Calculated results with some random noise added

Formula & Case & Theory & Remark & +1/0 level, VBM-referenced [eV] \\
\hline
monoclinic HfO2 & Sn on the Hf sublattice next to Ba occupying one Hf site & approximate HSE06 & the host may rearrange around Ba_Hf–Sn_Hf(+1); a lower state of Ba_Hf–Sn_Hf(+1) may be missing; the host may rearrange around Ba_Hf–Sn_Hf(0) & 1.28 \\